Surrogate-model predictions (not simulated directly)

When amorphous Hf20.3Mg17.9Sr1.6O60.2 is calculated with ML-r²SCAN+rVV10 (remark: a learned potential made the glass), the mean bond length is 2.096 Å.

When the calcium neodymium ruthenium oxide Ca3NdRu2O9 (P63/m, hexagonal) is calculated with ML-r2SCAN, the vibrational free energy (600 K) is -58 meV/atom.

When Ba7Mn2TeS8 (P-3m1) is calculated with ML-r²SCAN+rVV10 shifted to the HSE06 gap, the birefringence at 589 nm is 0.027.

When Zr9Al9Cu14Si2Rh3 (P-62m) is calculated with ML-r2SCAN, the mean interband ε2 from 800 to 2500 nm is 38.8.